Estimates for ideal, clean interfaces

spinel MgIn₂S₄(100)/cubic Ar(100) interface | ML-estimated r2SCAN+rVV10 | separation work 0.14 J/m2